Machine-learning estimates, not calculations

When tellurium on a lattice site next to the vanadium interstitial in diamond cubic silicon is calculated with surrogate hybrid DFT (HSE06), the E$_b$ for Te$_\text{Si}^{0}$ + vanadium$_\text{i}^{0}$ → (Te$_\text{Si}$–vanadium$_\text{i}$)$^{0}$ (energy cost of separating the pair) is 0.98 eV. We ran ML-predicted r2SCAN on the 0 state of the S_F-V_F pair in YF3 [Pnma] (orthorhombic) and found that its migration barrier is 1.13 eV. We ran ML-predicted HSE06 on the Ag_In-Zr_Ga pair in InGaZnO4 [P2/m] (an ordered alloy) and found that its binding energy associated with Ag_In(+1) + Zr_Ga(+1) → Ag_In–Zr_Ga(+2) is -0.15 eV. We ran estimated HSE06 on Ti in interstitial configuration carrying total charge +4 in orthorhombic Si2N2O and found that its migration enthalpy is 1.19 eV. We ran surrogate HSE06 on the Ag_Ga-Fe_i complex in zinc-blende GaAs and found that its fixed-charge binding energy for Ag_Ga(0) + Fe_i(+1) → Ag_Ga–Fe_i(+1) is 0.51 eV. We ran ML-HSE06 on a copper atom at an interstitial site beside a C_i interstitial in wurtzite BeO [P63mc] and found that its binding energy (positive if they attract) (C_i(+1) + Cu_i(+1) → C_i–Cu_i(+2)) is 0.08 eV. We ran ML-predicted HSE06 on a single C interstitial next to the Cu_i defect in rock-salt MgO and found that its neutral-state association energy is 2.8 eV. We ran ML-HSE06 on Be substituting for Al paired with the Cu_Al substitutional defect at nearest-neighbour distance in cubic AlAs (remark: shallow levels aren't counted) and found that its ε(-2/-3) above the valence band maximum is 1.4 eV.